Machine-learning estimates, not calculations

At the ML-estimated r²SCAN+rVV10 level, CoGa (110) grown on monoclinic Ga2O3 (100) (remark: this method failed a lab check: work of separation) shows a work of separation of 0.65 J m-2.
At the ML-estimated r²SCAN+rVV10 level, Cmcm TaB(010) on Fm-3m NbC(100) shows a work of separation of 6.18 J m-2.
At the ML-estimated r²SCAN+rVV10 level, a V (110) coating on Pd-terminated PdCoO2 (0001) (remark: this method has passed no lab check, and failed one on pairs that react) shows a work of separation of 6.56 J m-2.
According to ML-estimated r²SCAN+rVV10, Pm-3m ScAl3(100) on Pm-3m Ti3InN(100) has a work of separation of 3.74 J m-2.